Surrogate-model predictions

{"formula": "rock-salt neodymium antimonide (100) deposited on CsCl-type thorium monotelluride (111)", "xc": "ML-r²SCAN+rVV10", "interfacial work of separation [J/m²]": 1.3}
{"formula": "orthorhombic strontium stannate (001) deposited on cubic lithium sulfide (110)", "xc": "ML-r²SCAN+rVV10", "interfacial work of separation [J/m²]": 1.4}
{"formula": "P6/mmm HfB2(10-11) on Fd-3m LaMg2(110)", "xc": "ML-r²SCAN+rVV10", "interfacial work of separation [J/m²]": 2.8}
{"formula": "rock-salt indium monotelluride (100) deposited on rutile iridium oxide (110)", "xc": "ML-r²SCAN+rVV10", "interfacial work of separation [J/m²]": 1.9}
{"formula": "tetragonal potassium uranate (001) deposited on rock-salt terbium nitride (100)", "xc": "ML-r²SCAN+rVV10", "interfacial work of separation [J/m²]": 0.6}
{"formula": "orthorhombic IrGe(011) deposited on cubic cesium hydride (100)", "xc": "ML-r²SCAN+rVV10", "remark": "this method failed a lab check: work of separation", "interfacial work of separation [J/m²]": 1.1}
{"formula": "tetragonal CoGa3(001) deposited on PbFCl-type barium hydride chloride (101)", "xc": "ML-r²SCAN+rVV10", "remark": "this method failed a lab check: work of separation", "interfacial work of separation [J/m²]": 1.1}
{"formula": "hexagonal LaCu2(10-11) deposited on CsCl-type TmTl(100)", "xc": "ML-r²SCAN+rVV10", "interfacial work of separation [J/m²]": 2.2}
{"formula": "Immm Na2PtO2(010) on P42/mnm MgF2(110)", "xc": "ML-r²SCAN+rVV10", "interfacial work of separation [J/m²]": 0.7}
{"formula": "Chevrel-phase Mo3Te4(10-11) deposited on cubic sodium fluoride (100)", "xc": "ML-r²SCAN+rVV10", "remark": "this method failed a lab check: work of separation", "interfacial work of separation [J/m²]": 0.3}
{"formula": "P63/mcm Ta5N6(0001) on R-3m RbLaS2(0001)", "xc": "ML-r²SCAN+rVV10", "remark": "this method failed a lab check: work of separation", "interfacial work of separation [J/m²]": 0.2}
{"formula": "P3221 SiO2(10-11) on Fm-3m Rb2Se(110)", "xc": "ML-r²SCAN+rVV10", "interfacial work of separation [J/m²]": 1.2}